Machine-learning estimates for known or invented materials (not first-principles results):

Calculations on glassy Sb₂₂Ge₁₈Te₆₀ with ML-r2SCAN with HSE06's shift (remark: a learned potential made the glass; this method failed a lab check) yield a predicted Tauc gap of 0.56 eV.
With ML-r2SCAN with HSE06's shift, we obtain for amorphous La72Ta28 oxide (remark: a learned potential made the glass; this method failed a lab check) a predicted Tauc gap of 5.11 eV.
Calculations on amorphous Si36Sb33Se31 with ML-r2SCAN with HSE06's shift (remark: a learned potential made the glass; this method failed a lab check) yield a predicted Tauc gap of 0.82 eV.
Calculations on amorphous Ti54Al32Ta14 oxide with ML-r2SCAN with HSE06's shift (remark: a learned potential made the glass; this method failed a lab check) yield a predicted Tauc gap of 4.18 eV.
With ML-r2SCAN with HSE06's shift, we obtain for glassy 50.3SnO₂–42.8TiO₂–7In₂O₃ (mol%) (remark: a learned potential made the glass; this method failed a lab check) a predicted Tauc gap of 3.59 eV.
Calculations on glassy 52.7Al₂O₃–47.3TiO₂ (mol%) with ML-r2SCAN with HSE06's shift (remark: a learned potential made the glass; this method failed a lab check) yield a predicted Tauc gap of 4.31 eV.
Calculations on glassy Ge₀.₅₈Ti₀.₄₂O₀.₃₉₆N₁.₀₇ with ML-r2SCAN with HSE06's shift (remark: a learned potential made the glass; this method failed a lab check) yield a predicted Tauc gap of 2.90 eV.
With ML-r2SCAN with HSE06's shift, we obtain for amorphous Co67Al33 oxynitride with 71% N (remark: a learned potential made the glass; this method failed a lab check) a predicted Tauc gap of 2.91 eV.
With ML-r2SCAN with HSE06's shift, we obtain for glassy 65.8TiO₂–30.9La₂O₃–3.4Ta₂O₅ (mol%) (remark: a learned potential made the glass; this method failed a lab check) a predicted Tauc gap of 4.49 eV.
With ML-r2SCAN with HSE06's shift, we obtain for glassy Sb₄₃Se₃₈S₁₉ (remark: a learned potential made the glass; this method failed a lab check) a predicted Tauc gap of 1.40 eV.
Calculations on glassy 63.2SiO₂–14.9Al₂O₃–21.8TiO₂ (mol%) with ML-r2SCAN with HSE06's shift (remark: a learned potential made the glass; this method failed a lab check) yield a predicted Tauc gap of 4.56 eV.
Calculations on glassy As₃₆Te₁₉Se₄₅ with ML-r2SCAN with HSE06's shift (remark: a learned potential made the glass; this method failed a lab check) yield a predicted Tauc gap of 1.16 eV.
Calculations on amorphous Ge62Si14Te24 with ML-r2SCAN with HSE06's shift (remark: a learned potential made the glass; this method failed a lab check) yield a predicted Tauc gap of 0.49 eV.
With ML-r2SCAN with HSE06's shift, we obtain for amorphous As49Ge25Nb26 (remark: a learned potential made the glass; this method failed a lab check) a predicted Tauc gap of 1.61 eV.
Calculations on glassy Al₀.₇₆Hf₀.₁₉Mg₀.₀₅O₀.₆₅₈N₀.₆₀₈ with ML-r2SCAN with HSE06's shift (remark: a learned potential made the glass; this method failed a lab check) yield a predicted Tauc gap of 4.07 eV.
Calculations on melt-quenched amorphous Si₁₃Sn₄₃Bi₄₄ with ML-r2SCAN with HSE06's shift (remark: a learned potential made the glass; this method failed a lab check) yield a predicted Tauc gap of 0.53 eV.
Calculations on glassy Ge₁₆Se₂₀Si₅Te₅₉ with ML-r2SCAN with HSE06's shift (remark: a learned potential made the glass; this method failed a lab check) yield a predicted Tauc gap of 0.79 eV.
Calculations on glassy 45.6SnO₂–24.4WO₃–11.1Ga₂O₃–18.9ZnO (mol%) with ML-r2SCAN with HSE06's shift (remark: a learned potential made the glass; this method failed a lab check) yield a predicted Tauc gap of 3.57 eV.
Calculations on glassy As₁₃Te₆₇Se₂₀ with ML-r2SCAN with HSE06's shift (remark: a learned potential made the glass; this method failed a lab check) yield a predicted Tauc gap of 0.62 eV.
With ML-r2SCAN with HSE06's shift, we obtain for amorphous Ga51Si32Sc17 oxide (remark: a learned potential made the glass; this method failed a lab check) a predicted Tauc gap of 4.78 eV.
Calculations on amorphous Si72Cu28 oxide with ML-r2SCAN with HSE06's shift (remark: a learned potential made the glass; this method failed a lab check) yield a predicted Tauc gap of 4.67 eV.
With ML-r2SCAN with HSE06's shift, we obtain for glassy Si₀.₇₄Mg₀.₂₆O₁.₀₅₉N₀.₄₅₄ (remark: a learned potential made the glass; this method failed a lab check) a predicted Tauc gap of 5.45 eV.
With ML-r2SCAN with HSE06's shift, we obtain for glassy Ge₃₆Sb₁₇Se₄₇ (remark: a learned potential made the glass; this method failed a lab check) a predicted Tauc gap of 0.75 eV.
Calculations on amorphous Ta96Hf4 oxide with ML-r2SCAN with HSE06's shift (remark: a learned potential made the glass; this method failed a lab check) yield a predicted Tauc gap of 4.66 eV.
Calculations on glassy 65.8GeO₂–18.8La₂O₃–15.4Ta₂O₅ (mol%) with ML-r2SCAN with HSE06's shift (remark: a learned potential made the glass; this method failed a lab check) yield a predicted Tauc gap of 5.08 eV.
With ML-r2SCAN with HSE06's shift, we obtain for glassy 50Ta₂O₅–25.4Ga₂O₃–24.6TeO₂ (mol%) (remark: a learned potential made the glass; this method failed a lab check) a predicted Tauc gap of 4.51 eV.
With ML-r2SCAN with HSE06's shift, we obtain for glassy Ge₀.₇₄Y₀.₁₆Mg₀.₁O₀.₂₁₉N₁.₀₆₈ (remark: a learned potential made the glass; this method failed a lab check) a predicted Tauc gap of 3.30 eV.
Calculations on amorphous Ge39Se55Te6 with ML-r2SCAN with HSE06's shift (remark: a learned potential made the glass; this method failed a lab check) yield a predicted Tauc gap of 1.18 eV.
With ML-r2SCAN with HSE06's shift, we obtain for amorphous Sn54Si24In22 oxide (remark: a learned potential made the glass; this method failed a lab check) a predicted Tauc gap of 2.77 eV.
Calculations on amorphous Ti85Si15 oxide with ML-r2SCAN with HSE06's shift (remark: a learned potential made the glass; this method failed a lab check) yield a predicted Tauc gap of 4.10 eV.
With ML-r2SCAN with HSE06's shift, we obtain for amorphous Ca60Al40 oxynitride with 26% N (remark: a learned potential made the glass; this method failed a lab check) a predicted Tauc gap of 3.69 eV.
With ML-r2SCAN with HSE06's shift, we obtain for glassy Si₀.₆₈Hf₀.₂₂Al₀.₁O₁.₃N₀.₄₃₃ (remark: a learned potential made the glass; this method failed a lab check) a predicted Tauc gap of 4.71 eV.